About these data: all values are estimated by a machine-learned model of the named method and are neither calculated nor measured. Some random noise has been added.

In this work, the binding energy of the added interstitial for the complex formed when the B_i defect joins a vacancy decorated with two Bi on adjacent substitutional sites in Si-I (remark: all defects neutral) at the ML-predicted HSE06 level is 5.4 eV.
Here the binding energy (positive if bound) for neutral defects for a defect pair of a Sr dopant on a Si site and a Zn dopant on a Ge site (Sr_{Si}–Zn_{Ge}) in zincblende SiGe (No. 216, ordered alloy) is given by ML-predicted HSE06 as 2.2 eV.
With ML-predicted HSE06, the pairing energy for neutral defects (> 0 is attractive) for Hf(i)–In(Ge) in zincblende Si0.5Ge0.5 (F-43m, cubic, alloy in an ordered configuration) is 1.9 eV.
ML-predicted HSE06 | Zn on a lattice site adjacent to Sn on a lattice site in Ge | pair binding energy for neutral defects (isolated defects minus complex) | 0.2 eV
In this work, the pairing energy (> 0 is attractive) for neutral defects for an interstitial hydrogen atom neighboring sulfur substituting for silicon (H_i–S_Si) in zinc blende SiGe (No. 216, ordered alloy) at the ML-predicted HSE06 level is 1.7 eV.
